Estimates, from a fitted model

Columns: ML-estimated bulk modulus [GPa]; ML-estimated shear modulus [GPa]
Mg$_{2.92}$Fe$_{0.08}$Sb$_{0.995}$Bi$_{0.995}$Te$_{0.01}$ (P$\bar{3}$m1) | 44 15.9
CoZn$_2$O$_4$ | 160 53
Tb$_3$Si$_3$O$_{10}$F (P2$_1$/c) | 140 64
Y$_2$Mg$_2$NbN$_5$ | 150 100
Hf$_2$Ir | 150 43.1
Zr3O2 | 190 94
Tl$_2$Rh | 75 27.7
Hf$_2$AsC | 190 109